Neither calculated nor measured, every value below is a machine-learned model's estimate of what the named method would find. Some random noise has been added.

The pair binding strength (energy by which the neutral pair lies below its separate neutral constituents) that ML-estimated HSE06 assigns to a single Mn atom replacing Ti as a nearest neighbour of Au occupying one Ti site in TiO2 (I41/amd) is 0.4 eV.
Question: For a complex of a vacancy on the Hf sublattice and substitutional Se on the O site at nearest-neighbour separation in HfZrO4 (Pc), what is the pair binding strength (energy by which the neutral pair lies below its separate neutral constituents) in ML-estimated HSE06? Answer: 5.9 eV.
For the pair stabilization energy (energy saved by combining two neutral defects into a neutral complex) for wurtzite AlN containing a single Li interstitial and interstitial Nb as nearest neighbours, the ML-estimated HSE06 value is 0.8 eV.
In this work, the binding energy (cost of moving the two defects far apart, all species neutral) for a defect pair in GaN (P63mc) with an empty N lattice site next to the Na-on-Ga substitution at the ML-estimated HSE06 level is about 4.6 eV.
Question: For Al at an interstitial site in the first coordination shell of an extra Pt atom between lattice sites in ZnS (F-43m), what is the binding energy (separated minus paired, all defects neutral) in ML-estimated HSE06? Answer: about 2.2 eV.
The short answer is that the ML-estimated HSE06 binding energy (separated minus paired, all defects neutral) for the Si-on-Te substitution and an interstitial Ta atom side by side in ZnTe (F-43m) is 3.3 eV.
In the case of a complex of the B adatom and an added Fe atom on top of the layer at nearest-neighbour separation in monolayer MoS2, the binding energy (neutral pair relative to its separate neutral parts, positive if bound) from ML-estimated HSE06 is 2.3 eV.
If ML-estimated HSE06 is used for HfSiO4 (I41/amd) with Sb occupying one O site sitting right next to one Br atom in place of a host O atom, the resulting neutral complex binding energy is about 3.1 eV.
ML-estimated HSE06 pair binding energy for an extra Ta atom on the monolayer next to the Co adatom in monolayer MoS2 (remark: all defects neutral): 0.5 eV.
Going by ML-estimated HSE06, the defect-pair binding energy for O at an interstitial site immediately neighbouring a single C interstitial in rutile TiO2 (remark: all defects neutral) should be about 2.0 eV.
The ML-estimated HSE06 functional places the neutral-pair binding energy (positive when the pair is more stable than its separate neutral parts) for bulk 2H-MoS2 with the F interstitial sitting right next to a single B atom replacing Mo at 1.1 eV.
Note on a pair of adjacent defects in ZrO2 (P21/c) comprising Mo at an interstitial site and the Hf_i defect: binding energy (energy released when two neutral defects form a neutral pair) with ML-estimated HSE06 is 0.2 eV.
